Estimates from a network trained on simulations (not first-principles results)

| Formula | Symmetry | Case | Theory | Remark | Result |
|---|---|---|---|---|---|
| HgSn2GeSeS3 | Cm, #8 | point defect Zn_Hg | ML-r2SCAN with HSE06 band edges | further charges may be stable | transition level above valence band (0/-1) 1.04 eV |
| Ba2AsPO6F2(111) slab | P-1, #2 | - | ML-DFT-r2SCAN | - | surface energy 0.40 J/m2 |
| Co0.58Fe0.22P0.2 glass | - | - | ML-DFT-r2SCAN | a learned potential made the glass | formation energy -0.13 eV/atom |
| bilayer Sc5As2Se4 | - | - | ML-r2SCAN+rVV10 | this method failed a lab check | work of separation 0.340 J/m² |
| Cr2MgSe4 | Fd-3m, #227 | - | ML-r2SCAN and r2SCAN+rVV10 | - | static dielectric constant 11.0 |
| Ta0.91La0.09Ox glass | - | - | ML-DFT-r2SCAN | a learned potential made the glass | static dielectric constant 19.4 |
| GaNi9Hf2 | P4/mmm, #123 | - | ML-DFT-r2SCAN | - | plasma frequency 2.42 eV |
| SnCdSbP | Cc, #9 | - | ML-DFT-HSE06 | - | predicted band gap 0.58 eV |
| BaAs3 | C2/m | - | ML-r2SCAN+rVV10 | - | plasma frequency 0.86 eV |
| amorphous As16Se48S36 | - | - | ML-r2SCAN with HSE06's shift | a learned potential made the glass; this method failed a lab check | predicted Tauc gap 1.72 eV |
| SnZn4O5 | Pca2_1, #29 | point defect O_i | ML-r2SCAN with HSE06 band edges | further charges may be stable | transition level above valence band (+1/0) 0.51 eV |
| P63mc InN(11-20) on I-42d AgInSe2(110) | - | - | ML-r2SCAN+rVV10 | this method failed a lab check | work of separation 0.99 J/m² |
| InCoBr6 | P-31c, #163 | at a temperature of 300 K | ML-r2SCAN+rVV10 | - | isotopically pure lattice thermal conductivity 1.75 W/(m K) |
| SiC | P3m1, #156 | point defect Al_Si | ML-DFT-HSE06 | further charges may be stable | transition level above valence band (+1/0) 0.01 eV |
| La2Au6GeGa | C2/m, #12 | - | ML-DFT-r2SCAN | - | formation energy -0.61 eV/atom |
| VB/Ga2AsSb(110) contact | - | - | ML-DFT-r2SCAN | - | interface energy 2.00 J/m² |